| Formula | Theory | Remark | Modulus of elasticity in tension [GPa] |
|---|---|---|---|
| a-Si0.95Al0.05OxNy (N/(N+O) = 0.9) | ML-r2SCAN+rVV10 | a learned potential made the glass | 246 |